Learned estimates of DFT results for possibly hypothetical materials (not calculations).

At the ML-r2SCAN+U shifted to the HSE06 gap level, Ni2Tl3PO6 (C2/m) shows a birefringence at 589 nm of 0.29.
At the ML-r2SCAN shifted to the HSE06 gap level, CdNiO2 (P21) shows a birefringence at 589 nm of 0.085.
According to ML-r2SCAN+rVV10 shifted to the HSE06 gap, C22H18P4O2 (P-1) has a birefringence at 589 nm of 0.27.
According to ML-r2SCAN shifted to the HSE06 gap, AlCdCsF6 (Imma) has a birefringence at 589 nm of 0.0052.